Surrogate-model predictions

polar orthorhombic HfO2, P_Hf-Re_Hf pair by ML-estimated HSE06 (remark: shallow levels aren't counted) => -4/-5 level, VBM-referenced 5.46 eV